Compound  Method  Remark  Electron Schottky barrier [eV]
Pm-3m HoMg(110) on P-4m2 CdZnTe2(100) [zincblende (110)]  ML-r²SCAN+rVV10 with HSE06 band edges  this method failed a lab check; 4f levels left out  0.31
face-centered cubic silver(110) contact to indium monoselenide (0001) [P-6m2], lattice match 2  ML-r²SCAN+rVV10 with HSE06 band edges  this method failed a lab check  -0.28
trigonal Co2AlSi2(11-20) contact to cubic lead telluride (100), lattice match 2  ML-r²SCAN+rVV10 with HSE06 band edges  this method failed a lab check  -0.25
fcc copper(111) contact to rhombohedral AgScO2(0001)  ML-r²SCAN+rVV10 with HSE06 band edges  this method failed a lab check  2.88
hexagonal niobium nitride (10-11) contact to tetragonal barium orthoplumbate (001)  ML-r²SCAN+rVV10 with HSE06 band edges  this method failed a lab check  -0.37
rhombohedral trinickel diselenide (10-11) contact to trigonal magnesium iodide (0001)  ML-r²SCAN+rVV10 with HSE06 band edges  this method failed a lab check  1.82
cubic Sc3InN(100) contact to cubic aluminum arsenide (110)  ML-r²SCAN+rVV10 with HSE06 band edges  this method failed a lab check  0.74
fcc gold(100) contact to orthorhombic germanium monosulfide (001), lattice match 3  ML-r²SCAN+rVV10 with HSE06 band edges  this method failed a lab check  1.13
α-W(110) contact to monoclinic indium niobate (110)  ML-r²SCAN+rVV10 with HSE06 band edges  this method failed a lab check  0.85
orthorhombic Pd2B(110) contact to cubic indium phosphide (110)  ML-r²SCAN+rVV10 with HSE06 band edges  this method failed a lab check  0.53
D8m pentavanadium trisilicide (110) contact to chalcopyrite cadmium silicon phosphide (110)  ML-r²SCAN+rVV10 with HSE06 band edges  this method failed a lab check  0.84
α-Al(110) contact to monoclinic Bi2In4S9(001)  ML-r²SCAN+rVV10 with HSE06 band edges  this method failed a lab check  0.37
D8m pentavanadium trisilicide (110) contact to rhombohedral bismuth telluride (0001)  ML-r²SCAN+rVV10 with HSE06 band edges  this method failed a lab check  -0.60
tetragonal Mo3B2(201) contact to orthorhombic Ca3VN3(010)  ML-r²SCAN+rVV10 with HSE06 band edges  this method failed a lab check  0.87
γ′-Cu3Al(100) contact to β-Zr2N2S(0001)  ML-r²SCAN+rVV10 with HSE06 band edges  this method failed a lab check  -0.08
rhombohedral Bi3Se4(0001) contact to monoclinic niobium pentoxide (100)  ML-r²SCAN+rVV10 with HSE06 band edges  this method failed a lab check  0.39
CsCl-type PrHg(100) contact to cubic sodium fluoride (100)  ML-r²SCAN+rVV10 with HSE06 band edges  this method failed a lab check; 4f levels left out  1.17
orthorhombic YGe3(010) contact to cubic strontium zirconate (100), lattice match 2  ML-r²SCAN+rVV10 with HSE06 band edges  this method failed a lab check  0.51
hexagonal tungsten mononitride (0001) contact to B1 potassium iodide (110), lattice match 3  ML-r²SCAN+rVV10 with HSE06 band edges  this method failed a lab check  1.51
rutile iridium oxide (110) contact to tetragonal InGaP2(001) [zincblende (100)]  ML-r²SCAN+rVV10 with HSE06 band edges  this method failed a lab check  1.13
trigonal dititanium oxide (0001) contact to monoclinic zinc pyrovanadate (021)  ML-r²SCAN+rVV10 with HSE06 band edges  this method failed a lab check  0.30
α-Al(100) contact to tetragonal nickel fluoride (101)  ML-r²SCAN+rVV10 with HSE06 band edges  this method failed a lab check  2.29
Fm-3m Cu(111) on Pnma SrIn2O4(101), fit 4  ML-r²SCAN+rVV10 with HSE06 band edges  this method failed a lab check  0.52
orthorhombic FeAl6(100) contact to hexagonal CaAgAs(0001)  ML-r²SCAN+rVV10 with HSE06 band edges  this method failed a lab check  0.12